Surrogate-model predictions

1. HfO2 (Pca21), F_O-N_i pair: estimated HSE06 (remark: shallow levels aren't counted) E_C − ε(+2/0) 3.76 eV